Values estimated by a neural network for known or invented materials (not calculations)

film of HfRh₃ on AlGaN₂(10-10) / ML-r²SCAN with HSE06 band edges (remark: this method failed a lab check) / n-type SBH: 2.04 eV